Estimates for ideal, clean interfaces

## hexagonal nickel antimonide (10-10) grown on delafossite PtCoO2 (0001)
ML-predicted r2SCAN+rVV10 results
work of separation (WoS): 3.51 J m-2

## Ni(111) on Zr-ended SrZrO3(010) (orthorhombic perovskite structure)
ML-predicted r2SCAN+rVV10 results
remark: this method failed a lab check: a work of adhesion's change between two substrates
interfacial cleavage energy: 1.56 J m-2

## L12 NbRh3 (100) grown on orthorhombic lanthanum scandate (100)
ML-predicted r2SCAN+rVV10 results
remark: this method failed a lab check: work of separation
work of separation (WoS): 2.08 J m-2

## monoclinic Ir4Si5 (001) grown on hexagonal yttrium disilicide (11-20)
ML-predicted r2SCAN+rVV10 results
work of separation (WoS): 2.35 J m-2

## Fm-3m Al(100) on P-3m1 SnSe2(0001)
ML-predicted r2SCAN+rVV10 results
remark: this method failed a lab check: work of separation
work of separation (WoS): 1.42 J m-2

## 3C-Ag (100) grown on tetragonal niobium tetratelluride (110)
ML-predicted r2SCAN+rVV10 results
work of separation (WoS): 0.88 J m-2

## W5Si3-type pentavanadium trisilicide (110) grown on orthorhombic AuSn4 (010)
ML-predicted r2SCAN+rVV10 results
work of separation (WoS): 2.45 J m-2

## orthorhombic copper germanide (100) grown on orthorhombic dimolybdenum carbide (010)
ML-predicted r2SCAN+rVV10 results
work of separation (WoS): 3.81 J m-2